Estimated by a model fitted to DFT

F-43m AlAs(100) on I4/m Ba2CaWO6(110) / surrogate r²SCAN+rVV10 / interfacial work of separation: 1.9 J/m2
tetragonal Fe2B(001)/tetragonal Cu2ZnSnSe4(100) / surrogate r²SCAN+rVV10 (remark: this method failed a lab check: work of separation) / interfacial work of separation: 2.14 J/m2
monoclinic CoGe(110)/hexagonal Ho(0001) / surrogate r²SCAN+rVV10 / interfacial work of separation: 3.62 J/m2
Fm-3m ZrN(100) on P63/mmc Nb4AlC3(0001) / surrogate r²SCAN+rVV10 / interfacial work of separation: 2.45 J/m2
orthorhombic FeB(001)/cubic LaZn(110) / surrogate r²SCAN+rVV10 / interfacial work of separation: 2.86 J/m2
hexagonal GaN(0001)B/cubic Li2O(111) / surrogate r²SCAN+rVV10 / interfacial work of separation: 1.9 J/m2
cubic ThTe(110)/trigonal CaI2(0001) / surrogate r²SCAN+rVV10 (remark: this method failed a lab check: work of separation) / interfacial work of separation: 0.36 J/m2
cubic BaNbO3(111)/cubic CaSe(100) / surrogate r²SCAN+rVV10 (remark: this method failed a lab check: work of separation) / interfacial work of separation: 0.87 J/m2
cubic Ti3InN(100)/cubic InP(100) / surrogate r²SCAN+rVV10 (remark: this method failed a lab check: work of separation) / interfacial work of separation: 3.39 J/m2
cubic LiF(100)/cubic CdF2(110) / surrogate r²SCAN+rVV10 / interfacial work of separation: 0.66 J/m2
cubic LaMg(100)/hexagonal WC(10-10) / surrogate r²SCAN+rVV10 / interfacial work of separation: 3.92 J/m2
Pb(111)/TiN(001) interface / surrogate r²SCAN+rVV10 (remark: this method has passed no lab check, and failed one on pairs that react) / interfacial work of separation: 0.89 J/m2